Estimated by a model fitted to DFT

compound & functional & remark & work of separation [J/m²] \\
\hline
Zr$_{2}$Ni (101) [I4/mcm] with a terbium arsenide (100) [Fm$\bar{3}$m] overlayer & ML-estimated r²SCAN+rVV10 & - & 2.38 \\
SrGa$_{2}$Te$_{4}$ (110) [Cccm] with a LSO (10$\bar{1}$) [C2/c] overlayer & ML-estimated r²SCAN+rVV10 & - & 0.78 \\
CuAu (110) [P4/mmm] with a Nb$_{4}$O$_{5}$ (101) [P4$_{2}$/nmc] overlayer & ML-estimated r²SCAN+rVV10 & - & 2.22 \\
lead titanate (100) [P4mm] with a discandium carbide (0001) [P$\bar{3}$m1] overlayer & ML-estimated r²SCAN+rVV10 & this method failed a lab check: work of separation & 2.91 \\
tantalum(V) nitride (110) [Cmcm] with an indium vanadate (011) [Cmcm] overlayer & ML-estimated r²SCAN+rVV10 & - & 1.46 \\
copper tantalum selenide (110) [P$\bar{4}$3m] with a gold (100) [Fm$\bar{3}$m] overlayer & ML-estimated r²SCAN+rVV10 & this method failed a lab check: work of separation & 1.02 \\
P-4m2 AlInAs2(100) [zincblende (110)] on Fm-3m Cs2SnCl6(110) & ML-estimated r²SCAN+rVV10 & - & 0.27 \\
iridium (111) [Fm$\bar{3}$m] with a TiGa$_{3}$ (112) [I4/mmm] overlayer & ML-estimated r²SCAN+rVV10 & - & 4.3 \\
sodium (110) [Im$\bar{3}$m] with a tantalum diantimonide (10$\bar{1}$) [C2/m] overlayer & ML-estimated r²SCAN+rVV10 & - & 1.19 \\
RbO (011) [Immm] with a Ba$_{5}$Nb$_{4}$O$_{15}$ (0001) [P$\bar{3}$m1] overlayer & ML-estimated r²SCAN+rVV10 & - & 0.6 \\
Pm-3m YbIn(100) on P4/nmm HfSiS(001) & ML-estimated r²SCAN+rVV10 & - & 1.37 \\
palladium ditelluride (0001) [P$\bar{3}$m1] with an YPt$_{3}$ (100) [Pm$\bar{3}$m] overlayer & ML-estimated r²SCAN+rVV10 & - & 2.22 \\
hafnium (0001)/rutile-structured germanium dioxide (101) interface & ML-estimated r²SCAN+rVV10 & this method failed a lab check: a work of adhesion's change between two substrates & 6.54 \\
HgIn (01$\bar{1}$2) [R$\bar{3}$m] with a Pt$_{3}$Ge (101) [I4/mcm] overlayer & ML-estimated r²SCAN+rVV10 & - & 2.21 \\
BaMg$_{2}$Bi$_{2}$ (0001) [P$\bar{3}$m1] with a tantalum (111) [Im$\bar{3}$m] overlayer & ML-estimated r²SCAN+rVV10 & this method failed a lab check: work of separation & 2.58 \\
La$_{2}$TiO$_{5}$ (100) [Pnma] with a magnesium selenide (100) [Fm$\bar{3}$m] overlayer & ML-estimated r²SCAN+rVV10 & - & 1.38 \\
scandium antimonide (100) [Fm$\bar{3}$m] with an yttrium disilicide (001) [I4$_{1}$/amd] overlayer & ML-estimated r²SCAN+rVV10 & - & 0.98 \\
lead sulfide (111) [Fm$\bar{3}$m] with a platinum diselenide (0001) [P$\bar{3}$m1] overlayer & ML-estimated r²SCAN+rVV10 & this method failed a lab check: work of separation & 0.28 \\
germanium (111) [Fd$\bar{3}$m] with a HfMo$_{2}$ (111) [Fd$\bar{3}$m] overlayer & ML-estimated r²SCAN+rVV10 & this method failed a lab check: work of separation & 3.35 \\
xenon (111) [Fm$\bar{3}$m] with a Bi$_{2}$TeO$_{6}$ (010) [Cmce] overlayer & ML-estimated r²SCAN+rVV10 & - & 0.17 \\
strontium hydride (100) [Pnma] with a zirconium (10$\bar{1}$0) [P6$_{3}$/mmc] overlayer & ML-estimated r²SCAN+rVV10 & this method failed a lab check: work of separation & 1.72 \\
zinc metasilicate (100) [C2/c] with a Pt$_{2}$B (0001) [P6$_{3}$/mmc] overlayer & ML-estimated r²SCAN+rVV10 & this method failed a lab check: work of separation & 1.68 \\
tin diselenide (0001) [P$\bar{3}$m1] with a nickel antimonide (10$\bar{1}$0) [P6$_{3}$/mmc] overlayer & ML-estimated r²SCAN+rVV10 & this method failed a lab check: work of separation & 0.33 \\
Nb$_{6}$C$_{5}$ (110) [C2/m] with a thorium (111) [Fm$\bar{3}$m] overlayer & ML-estimated r²SCAN+rVV10 & - & 3.29 \\